crystal; space group; theory; result
Tl2ScNpSe4; P21; ML-HSE06; electronic permittivity 8.2
CsAg2AlF6; R-3; ML-HSE06; electronic permittivity 2.31
Sr7Pa2V2Cr2S20; P21/c; ML-r2SCAN; electronic permittivity by r2SCAN 7.68
Ba(BF4)F; P21/m; ML-r2SCAN; electronic permittivity by r2SCAN 2.10
ZnSnRuF6; P21/c; ML-HSE06; electronic permittivity 2.92
LiNa3Ta4O12; R3c; ML-r2SCAN; electronic permittivity by r2SCAN 4.56
ZnGaMoO4; R3m; ML-HSE06; electronic permittivity 4.38
ZnCoRhO4; P4122; ML-r2SCANh; electronic permittivity 6.06
K21Gd8Ag3Br48; R-3c; ML-HSE06; electronic permittivity 2.85
Cs7BaTaF14; Pc; ML-HSE06; electronic permittivity 2.12
Ac2Co3NiN2O4; Pmc21; ML-HSE06; electronic permittivity 6.28
K2CaY2Te5; R3m; ML-r2SCAN; electronic permittivity 5.96